* Si$_{0.69}$N$_{0.22}$B$_{0.09}$ glass (2.429 g/cc): ML-r2SCAN+rVV10 (remark: a learned potential made the glass) bond length averaged over all bonds 2.105 Å
* amorphous Si64Hf20Zr16 oxynitride with 50% N: ML-r2SCAN+rVV10 (remark: a learned potential made the glass) bond length averaged over all bonds 1.902 Å
* W$_{0.73}$Cu$_{0.27}$ glass: ML-r²SCAN (remark: a learned potential made the glass) bond length averaged over all bonds 2.797 Å
* amorphous Zn38Hf35In14Si13 oxide: ML-r2SCAN+rVV10 (remark: a learned potential made the glass) bond length averaged over all bonds 2.025 Å
* amorphous Sb45As9S28Se18: ML-r2SCAN+rVV10 (remark: a learned potential made the glass) bond length averaged over all bonds 2.611 Å
* Ga$_{0.61}$Se$_{0.39}$ glass: ML-r2SCAN+rVV10 (remark: a learned potential made the glass) bond length averaged over all bonds 2.500 Å
* Fe$_{0.83}$Si$_{0.1}$B$_{0.07}$ glass: ML-r²SCAN (remark: a learned potential made the glass) bond length averaged over all bonds 2.541 Å
* amorphous Te28P10S62: ML-r2SCAN+rVV10 (remark: a learned potential made the glass) bond length averaged over all bonds 2.323 Å
* amorphous Sn20.8Ga12.4Zn3.3O63.5: ML-r2SCAN+rVV10 (remark: a learned potential made the glass) bond length averaged over all bonds 2.012 Å
* amorphous Nb24W34Zr42: ML-r²SCAN (remark: a learned potential made the glass) bond length averaged over all bonds 3.063 Å
* Ca$_{0.49}$Hf$_{0.29}$La$_{0.22}$O$_{1.4}$ glass: ML-r2SCAN+rVV10 (remark: a learned potential made the glass) bond length averaged over all bonds 2.319 Å
* Si$_{0.73}$Al$_{0.16}$Zn$_{0.11}$O$_{1.81}$ glass: ML-r2SCAN+rVV10 (remark: a learned potential made the glass) bond length averaged over all bonds 1.677 Å